Estimates for ideal, clean interfaces

cubic Ir(100) deposited on orthorhombic Ba₃P₄(110) was studied in ML-r²SCAN+rVV10 (remark: this method failed a lab check: work of separation), where its work of separation equals 2.92 J m-2.
Within ML-r²SCAN+rVV10, monoclinic Ni₃Sn₄(001) deposited on trigonal SrZn₂As₂(0001) (remark: this method failed a lab check: work of separation) is found to have a work of separation of 1.11 J m-2.